Machine-learning estimates, not calculations

TiC(100) [Fm-3m]/TiW(100) [Fd-3m] [bcc (100)] stack by ML-predicted r²SCAN+rVV10 → work of separation 4.95 J/m2
MgCl2(0001) [P-3m1]/GaPO4(0001) [P3121] stack by ML-predicted r²SCAN+rVV10 → work of separation 0.18 J/m2
I4/m Zr5Te4(110) on Fm-3m YP(100) by ML-predicted r²SCAN+rVV10 → work of separation 0.97 J/m2
Hf(0001) [P63/mmc]/NiAl(111) [Pm-3m] stack by ML-predicted r²SCAN+rVV10 → work of separation 4.29 J/m2
CuGaTe2(110) [I-42d]/Sr2NBr(10-14) [R-3m] stack by ML-predicted r²SCAN+rVV10 → work of separation 0.68 J/m2
Pt2Si(100) [I4/mmm]/TiSi(001) [Pnma] stack by ML-predicted r²SCAN+rVV10 → work of separation 2.94 J/m2
Fm-3m CaF2(110) on P-3m1 CaI2(0001) by ML-predicted r²SCAN+rVV10 → work of separation 0.22 J/m2
LaS(100) [Fm-3m]/Re(0001) [P63/mmc] stack by ML-predicted r²SCAN+rVV10 → work of separation 2.06 J/m2
VB(010) [Cmcm]/ZnSnAs2(100) [I-42d] stack by ML-predicted r²SCAN+rVV10 (remark: this method failed a lab check: work of separation) → work of separation 3.16 J/m2
KLaS2(10-14) [R-3m]/BaAgP(10-10) [P63/mmc] stack by ML-predicted r²SCAN+rVV10 → work of separation 0.82 J/m2
Ir(111) [Fm-3m]/MgSiAs2(110) [I-42d] stack by ML-predicted r²SCAN+rVV10 (remark: this method failed a lab check: work of separation) → work of separation 2.87 J/m2
BiInO3(100) [Pna21]/SrZrO3(001) [Pnma] stack by ML-predicted r²SCAN+rVV10 → work of separation 2.56 J/m2
Sb2Te2Se(0001) [R-3m]/RbN3(100) [I4/mcm] stack by ML-predicted r²SCAN+rVV10 → work of separation 0.24 J/m2
Pm-3n Nb3Sn(100) on P6/mmm ZrB2(0001) by ML-predicted r²SCAN+rVV10 → work of separation 4.77 J/m2
I4/mcm Hf2Si(001) on Immm Nb3B4(001) by ML-predicted r²SCAN+rVV10 → work of separation 4.85 J/m2
BaSnO3(100) [Pm-3m]/K3OI(100) [Pm-3m] stack by ML-predicted r²SCAN+rVV10 → work of separation 2.09 J/m2
HfMo2(100) [Fd-3m]/Bi4Ge3O12(100) [I-43d] stack by ML-predicted r²SCAN+rVV10 (remark: this method failed a lab check: work of separation) → work of separation 3.53 J/m2
Pnma Ru2Si(001) on P63/mmc Mg(0001) by ML-predicted r²SCAN+rVV10 → work of separation 2.73 J/m2
Ga(010) on WO3(−101) (monoclinic tungsten trioxide structure) by ML-predicted r²SCAN+rVV10 (remark: this method failed a lab check: a work of adhesion's change between two substrates) → work of separation 0.89 J/m2
Fm-3m ZrN(100) on P63/mmc La(0001) by ML-predicted r²SCAN+rVV10 → work of separation 2.05 J/m2
Ta2B(101) [I4/mcm]/Zr3Te(100) [I-4] stack by ML-predicted r²SCAN+rVV10 → work of separation 3.82 J/m2
ZrIr3(111) [Pm-3m]/NdPt2(111) [Fd-3m] stack by ML-predicted r²SCAN+rVV10 → work of separation 4.07 J/m2
Co(10-10) [P63/mmc]/SiO2(10-11) [P3221] stack by ML-predicted r²SCAN+rVV10 (remark: this method failed a lab check: work of separation) → work of separation 2.15 J/m2
La2O2S(0001) [P-3m1]/HfO2(100) [Pca21] stack by ML-predicted r²SCAN+rVV10 → work of separation 1.71 J/m2